Machine-learning estimates, not calculations

With surrogate r²SCAN+rVV10, we obtain for hexagonal Zr (10-11) grown on orthorhombic FeB (110) a work of separation per unit area of 4.25 J/m2.